Predictions of a model fitted to DFT for real and hypothetical materials (not first-principles results)

ML-r2SCAN+rVV10 with HSE06 band edges run on film of trigonal MgCl2(0001) on monoclinic Y2GeO5(10-1) finished: valence offset (film less substrate) = -1.19 eV
ML-r2SCAN+rVV10 with HSE06 band edges run on film of hexagonal CdSe(11-20) on cubic GaAs(110) finished: valence offset (film less substrate) = -0.95 eV
ML-r2SCAN+rVV10 with HSE06 band edges run on film of cubic ZnSe(110) on β-PbF2(110) finished: valence offset (film less substrate) = 2.56 eV
ML-r2SCAN+rVV10 with HSE06 band edges run on film of rhombohedral TlBiS2(01-12) on cubic Ge(111) finished: valence offset (film less substrate) = -0.66 eV
ML-r2SCAN+rVV10 with HSE06 band edges run on P-421m BaS3(101) on Fd-3m Si(110), fit 2 finished: valence offset (film less substrate) = -0.83 eV
ML-r2SCAN+rVV10 with HSE06 band edges run on film of hexagonal AlN(10-10) on cubic PbTe(100) finished: valence offset (film less substrate) = -1.99 eV
ML-r2SCAN+rVV10 with HSE06 band edges run on film of cubic Rb2O(100) on tetragonal ZnSnP2(100) finished: valence offset (film less substrate) = 0.27 eV
ML-r2SCAN+rVV10 with HSE06 band edges run on film of cubic CoO(100) on orthorhombic Zn2SnO4(010) [spinel (110)] finished: valence offset (film less substrate) = 1.02 eV
ML-r2SCAN+rVV10 with HSE06 band edges run on film of rhombohedral RbLuO2(10-11) on cubic Si(111) finished: valence offset (film less substrate) = -3.14 eV
ML-r2SCAN+rVV10 with HSE06 band edges run on film of rhombohedral RbTmO2(0001) on orthorhombic Y3TaO7(100) (remark: 4f levels left out) finished: valence offset (film less substrate) = 1.10 eV
ML-r2SCAN+rVV10 with HSE06 band edges run on film of tetragonal BaTe3(100) on tetragonal Bi2O2Te(101) finished: valence offset (film less substrate) = -0.98 eV
ML-r2SCAN+rVV10 with HSE06 band edges run on film of orthorhombic BiVO4(010) on cubic BaF2(110), fit 2 finished: valence offset (film less substrate) = 1.81 eV
ML-r2SCAN+rVV10 with HSE06 band edges run on film of monoclinic Al2O3(100) on rhombohedral B(01-12) finished: valence offset (film less substrate) = -4.25 eV
ML-r2SCAN+rVV10 with HSE06 band edges run on film of perovskite LaLuO3(100) on cubic Rb2Te(111) finished: valence offset (film less substrate) = -1.50 eV
ML-r2SCAN+rVV10 with HSE06 band edges run on Pnma Ba3GeO(010) on P4mm BaTiO3(100) finished: valence offset (film less substrate) = 3.26 eV
ML-r2SCAN+rVV10 with HSE06 band edges run on P-3m1 AgScSe2(10-10) on F-43m ZnSe(110) finished: valence offset (film less substrate) = 0.74 eV